Estimated by a model fitted to DFT

At the surrogate HSE06 level, the Bi_Si-Sc_Si complex in silicon (remark: shallow levels aren't counted) shows a thermodynamic +1/0 level above the valence band of 0.02 eV. At the ML-estimated HSE06 level, an extra, interstitial Be atom paired with a Ga atom at an interstitial site in wurtzite GaN [P63mc] shows a charge-neutral pair binding energy of 0.7 eV. According to estimated HSE06, the Li_Zr-Na_Zr pair in Hf0.5Zr0.5O2 in hafnia's polar orthorhombic form, with Hf and Zr in alternate (001) planes has a binding energy of the -4 complex of 0.5 eV. According to estimated HSE06, the Cu interstitial directly beside one Hf atom in place of a host Al atom in α-Al2O3 [R-3c] (remark: shallow levels aren't counted) has a transition level for +2/+1 relative to the VBM of 5.96 eV.